Estimated by a model fitted to DFT

| formula | space group | system | theory | result |
|---|---|---|---|---|
| cubic Y2O3 | Ia-3 | Fe_i-Li_i complex | estimated DFT-HSE06 | pair binding energy (positive if bound) for (Fe_i–Li_i)⁻ formed from Fe_i⁰ + Li_i⁻ 0.35 eV |
| β-Ga2O3 | C2/m | As_O-Be_i complex | ML-predicted DFT-HSE06 | pair binding energy (positive if bound) for (As_O–Be_i)³⁺ formed from As_O⁺ + Be_i²⁺ -0.4 eV |
| w-AlN | - | Ga_Al-In_Al complex | ML-estimated DFT-HSE06 | pair binding energy (positive if bound) for p-type limit, EF = Ev -0.01 eV |
| sapphire (Al2O3) | - | La_Al-Sn_Al complex | surrogate DFT-HSE06 | pair binding energy (positive if bound) for neutral pair from neutral constituents 0.18 eV |
| 3C-SiC | F-43m | S on C's site next to interstitial Ni | surrogate DFT-HSE06 | pair binding energy (positive if bound) for (S_C–Ni_i)⁺ formed from S_C²⁺ + Ni_i⁰ + e⁻ 0.11 eV |
| 2H-MoS2 | P63/mmc | W on Mo's site next to interstitial Co | ML-DFT-HSE06 | pair binding energy (positive if bound) for (W_Mo–Co_i)⁰ formed from W_Mo⁰ + Co_i⁰ -0.07 eV |
| wurtzite GaN | - | defect pair of a substitutional P impurity at the Ga site and an interstitial vanadium atom | ML-estimated DFT-HSE06 | pair binding energy (positive if bound) for neutral pair from neutral constituents 1.77 eV |
| bixbyite In2O3 | Ia-3 | Ge on In's site next to interstitial C | ML-predicted DFT-HSE06 | pair binding energy (positive if bound) for (Ge_In–C_i)⁺ formed from Ge_In⁺ + C_i⁰ 0.96 eV |
| cubic BAs | - | C_i-Cu_i complex | surrogate DFT-HSE06 | pair binding energy (positive if bound) for (C_i–Cu_i)⁺ formed from C_i⁰ + Cu_i⁺ 0.77 eV |
| beta-Si3N4 | - | As_N-Sr_Si complex | ML-estimated DFT-HSE06 | pair binding energy (positive if bound) for EF = Ev + Eg/2 0.51 eV |
| ZrSiO4 | I41/amd | Mg on Si's site next to Sn on Zr's site | ML-estimated DFT-HSE06 | pair binding energy (positive if bound) for neutral pair from neutral constituents 0.44 eV |
| monoclinic InGaZnO4 | P2/m | Cd_In-V_Ga complex, modeled as an ordered alloy | ML-predicted DFT-HSE06 | pair binding energy (positive if bound) for (Cd_In–V_Ga)⁰ formed from Cd_In⁰ + V_Ga⁰ 0.7 eV |